Values estimated by a neural network for real and hypothetical materials (not calculations).

Crystal; Space group; Case; Method; Remark; Result
K4CrO4(NO3)2; P21/c; K on Cr's site; ML-DD-RSH-CAM; further charges may be stable; transition level above valence band (+1/0) 3.27 eV
a-(Zr0.55Hf0.45)O2; -; -; ML-r2SCAN meta-GGA; a learned potential made the glass; static dielectric constant 22.0
I dissolved in Ta at 550 K; -; -; ML-r2SCAN meta-GGA; -; free energy of segregation to grain boundaries -1.25 eV
PdGa/c-BN(001) stack; -; -; ML-r²SCAN with HSE06 band edges; this method failed a lab check; electron barrier 3.21 eV
SiW/ZrO2 gate stack; -; -; ML-r2SCAN meta-GGA; a learned potential made the glass; unrelaxed work of separation 1.68 J/m²
tetragonal Li2FeSnTe4; I-4; -; ML-r²SCAN+rVV10; -; hole mass 2.68 m_e
monoclinic Yb4C2In3Ga2; P2/m; (001) facet; ML-r2SCAN meta-GGA; -; surface energy 0.90 J/m²
cubic Sc2Ga3Ge3; Pm-3m; Ga diffusion via vacancies, path: the easiest; ML-r²SCAN on a learned potential's paths; -; migration barrier 0.39 eV
In0.75Ga0.25As/Hg0.5625Mg0.4375S on InP(001); -; -; ML-HSE06 with spin–orbit coupling; this method failed a lab check; electron barrier from the first layer into the second 0.07 eV
Ba2Sr31Mg3O6; P-4m2; (112) surface; ML-r2SCAN meta-GGA; -; work function 2.54 eV
monoclinic NaCrF4; C2/m; -; ML-r²SCAN+U; -; estimated band gap 3.37 eV
Cd0.25Mg0.75S0.625Se0.375/In0.9375Al0.0625P on InP(001); -; -; ML-HSE06 with spin–orbit coupling; this method failed a lab check; electron barrier from the first layer into the second -0.43 eV
amorphous In54Sn36Ga10 oxide; -; -; ML-r²SCAN+rVV10; a learned potential made the glass; density 6.65 g/cm³
SrTiO3/CaHfO3 on SrTiO3(001); -; -; an ML model of a dielectric-dependent hybrid with spin–orbit coupling; this method failed a lab check; electron barrier from the first layer into the second 2.65 eV
V in Ir at 450 K; -; -; ML-r2SCAN meta-GGA; -; free energy of segregation to grain boundaries -0.15 eV
Al0.125Ga0.875N/Mg0.0625Zn0.9375O on ZnO(10−10); -; -; ML-HSE06 with spin–orbit coupling; this method failed a lab check; electron barrier from the first layer into the second -0.35 eV